# Neural-network predictions for materials that may not exist (not first-principles results)

At the ML-r2SCAN meta-GGA level, the (111) surface of MoAs2 (Cmc21) shows a surface formation energy of 1.3 J/m^2.
According to ML-r2SCAN meta-GGA, a single vanadium impurity atom in Ru (P63/mmc) has a heat of solution ΔH_sol from the pure element of -0.7 eV.
According to ML-r²SCAN+rVV10, amorphous Ge3Se40Te57 (remark: a learned potential made the glass) has a formation energy per atom of 0.1 eV/atom.
According to ML-r2SCAN meta-GGA, SrMg2Au4Al (R-3m) has a plasma energy of 5.4 eV.
According to ML-r²SCAN with HSE06 band edges, interstitial O in K2Rb2RhO4 (P-4) (remark: further charges may be stable) has a (0/1-) thermodynamic transition level above the valence band edge of 1.8 eV.
According to ML-r2SCAN meta-GGA, the (111) surface of TaMoRe2 (Fm-3m) has a vacuum work function of 4.0 eV.
According to ML-r2SCAN meta-GGA, Ti3SiC (Cmcm) has an incompressibility of 173 GPa.
According to ML-RPBE, the (111) surface of CrNiRh2 (P4/mmm) has an Ead of O using RPBE of -0.3 eV.
According to ML-r2SCAN meta-GGA, Y5MgSnB6C4 (R3m) (remark: without LO-TO splitting) has an ω_max(Γ) of 1207 1/cm.
At the ML-r²SCAN+U level, As8Si6I2O15 (Fm-3m) shows a modulus of rigidity of 19 GPa.
According to ML-r2SCAN meta-GGA, MnNiSi2 (P21) has an intrinsic resistivity at 300 K of 68 μΩ·cm.
At the ML-r²SCAN with HSE06 band edges level, RuGa on GaN(10-10) (remark: this method failed a lab check) shows a Schottky barrier to the conduction band of 1.3 eV.
According to ML-r2SCAN meta-GGA, Ni90P10 glass (remark: a learned potential made the glass; the modulus is about 15% above a fully relaxed glass's) has an elastic modulus of 122 GPa.
According to ML-r²SCAN+rVV10, Pa-3 MgSe2(110) on P212121 Rb2S5(001) (remark: this method failed a lab check) has a work of separation of 0.4 J/m^2.
According to ML-r²SCAN+rVV10 with HSE06 band edges, the TaN(100)/single-layer WSSe (S side down) contact (remark: this method failed a lab check) has a Schottky barrier to the conduction band of 0.4 eV.
According to an ML model of the study of adsorption in HSE06+D4 (starting from r²SCAN's structures), the (110) surface of inverse Heusler Ti2MnAl has a ΔE_ads of H (HSE06-D4) of -1.3 eV.
According to ML-r2SCAN meta-GGA, NaGdOsO6 (P312) has an effective hole mass of 6 m_e.
According to an ML model of the study of adsorption in HSE06+D4 (starting from r²SCAN+rVV10's structures), the (100) surface of DyNi4P3 (P4/mmm) has a ΔE_ads of H (HSE06-D4) of -0.7 eV.
At the ML-r2SCAN meta-GGA level, Ti13Bi3 (Amm2) shows an incompressibility of 102 GPa.
According to ML-r²SCAN+U and HSE06, K2NaFeTe3 (Cmme) has an optical dielectric constant of 5.1.
According to ML-HSE06 hybrid DFT, a substitutional Ba impurity at the Pb site in PbTiO3 (P4mm) (remark: further charges may be stable) has a (1+/0) thermodynamic transition level above the valence band edge of 0.0 eV.
According to ML-r2SCAN meta-GGA, Ca2PdSnO6 (P21/c) has an effective hole mass of 2.8 m_e.
At the ML model of an optimally tuned hybrid level, N3SO2F (Cc) shows a predicted band gap Eg of 8.8 eV.
According to ML-r²SCAN with hybrid band edges, ZnO/single-layer WS2 (remark: a learned potential made the glass; this method failed a lab check) has an electron injection barrier of 0.1 eV.